Output of a DFT surrogate (not first-principles results)

Compound	Space group	Theory	Vibrational free energy at 50 K [meV atom⁻¹]
O32Si7TiZn16	I-4	ML-r2SCAN	77.1